{"compound": "ScPaTiO6", "space_group": "P-31c", "system": "(0001) surface", "method": "ML-r2SCAN meta-GGA", "ionization potential [eV]": 7.9}
{"compound": "Al4YSb5(120) slab", "space_group": "I-4, no. 82", "method": "ML-r2SCAN+rVV10", "ionization potential [eV]": 5.0}
{"compound": "TaZrN3(111) slab", "space_group": "Ibca, no. 73", "method": "ML-r2SCAN meta-GGA", "ionization potential [eV]": 5.6}
{"compound": "NaNbCl2", "space_group": "P63/mmc", "system": "(0001) surface", "method": "ML-r2SCAN meta-GGA", "ionization potential [eV]": 3.2}
{"compound": "Al2Zn3Se6(10-2) slab", "space_group": "C2, no. 5", "method": "ML-r2SCAN meta-GGA", "ionization potential [eV]": 6.0}
{"compound": "FrGeBi(010) slab", "space_group": "C2221, no. 20", "method": "ML-r2SCAN meta-GGA", "ionization potential [eV]": 3.0}
{"compound": "CdCaMgSb2", "space_group": "Cmc21", "system": "(130) surface", "method": "ML-r2SCAN+rVV10", "ionization potential [eV]": 4.1}
{"compound": "AlFe3Ta2Sb(101) slab", "space_group": "Pnma, no. 62", "method": "ML-r2SCAN meta-GGA", "ionization potential [eV]": 4.3}
{"compound": "Pm2GeB2Te4(21-31) slab", "space_group": "R3, no. 146", "method": "ML-r2SCAN+rVV10", "remark": "4f levels left out", "ionization potential [eV]": 4.8}
{"compound": "SrMg4O5", "space_group": "P21/m", "system": "(001) surface", "method": "ML-r2SCAN meta-GGA", "ionization potential [eV]": 3.8}
{"compound": "Cs2NaTaTe4", "space_group": "Fddd", "system": "(001) surface", "method": "ML-r2SCAN+rVV10", "ionization potential [eV]": 4.6}
{"compound": "Al2Se3", "space_group": "Pnma", "system": "(201) surface", "method": "ML-r2SCAN+rVV10", "ionization potential [eV]": 6.2}